Surrogate-model predictions

formula; method; remark; work of separation W_sep [J/m²]
Pb(111)/Si2N2O(110); ML-predicted r2SCAN+rVV10; this method failed its lab check; 0.9
hexagonal Er(0001)/cubic TbMg(110) stack; ML-predicted r2SCAN+rVV10; -; 2.1
cubic HoTe(100)/cubic Ni3Si(100) stack; ML-predicted r2SCAN+rVV10; -; 2.6
triclinic HfZrO4(001) [baddeleyite (001)]/orthorhombic SrCO3(101) stack; ML-predicted r2SCAN+rVV10; -; 1
cubic ZnSe2(110)/cubic Ar(110) stack; ML-predicted r2SCAN+rVV10; -; 0.2
R-3m Bi(01-12) on R-3c ZnCO3(10-14); ML-predicted r2SCAN+rVV10; this method failed a lab check: work of separation; 0.3
orthorhombic BiTi8O7(010)/hexagonal Si3N4(10-10) stack; ML-predicted r2SCAN+rVV10; this method failed a lab check: work of separation; 2.7
rhombohedral LaCuO3(01-12)/rhombohedral KPrS2(10-14) stack; ML-predicted r2SCAN+rVV10; this method failed a lab check: work of separation; 1.7
P-6m2 TaN(10-11) on R-3m B6As(01-12); ML-predicted r2SCAN+rVV10; this method failed a lab check: work of separation; 3.4
rhombohedral PrAlO3(01-12)/orthorhombic BaI2(100) stack; ML-predicted r2SCAN+rVV10; -; 0.9
cubic NbIr3(100)/orthorhombic Sr2Si(001) stack; ML-predicted r2SCAN+rVV10; this method failed a lab check: work of separation; 3.1
cubic GaP(110)/orthorhombic SrIn2O4(001) stack; ML-predicted r2SCAN+rVV10; -; 1.1
Cr(110)/YB2(10−11); ML-predicted r2SCAN+rVV10; this method has passed no lab check, and failed one on pairs that react; 3.8
tetragonal Sn(101)/cubic V(110) stack; ML-predicted r2SCAN+rVV10; -; 3.1
orthorhombic NiSi(011)/hexagonal Lu(10-10) stack; ML-predicted r2SCAN+rVV10; -; 3.8
cubic V3Sb(100)/cubic Ta3Al2C(110) stack; ML-predicted r2SCAN+rVV10; -; 4.1
Cmc21 WP2(021) on P63mc Ru7B3(10-10); ML-predicted r2SCAN+rVV10; -; 4.2
Cmcm HfSi2(021) on Cmcm DyCl3(001); ML-predicted r2SCAN+rVV10; this method failed a lab check: work of separation; 0.4
cubic Ag(110)/orthorhombic Zr2Se(110) stack; ML-predicted r2SCAN+rVV10; -; 2.2
tetragonal CdSiAs2(101)/TiO2(110) [P4_2/mnm] stack; ML-predicted r2SCAN+rVV10; -; 0.4
cubic Rb2O(100)/tetragonal NiF2(100) stack; ML-predicted r2SCAN+rVV10; -; 0.4
cubic RbI(100)/rhombohedral Sr3P2O8(01-15) stack; ML-predicted r2SCAN+rVV10; -; 0.5
cubic VN(100)/cubic TbTe(100) stack; ML-predicted r2SCAN+rVV10; -; 1
tetragonal SrTiN2(001)/orthorhombic Sb2S3(100) stack; ML-predicted r2SCAN+rVV10; -; 0.6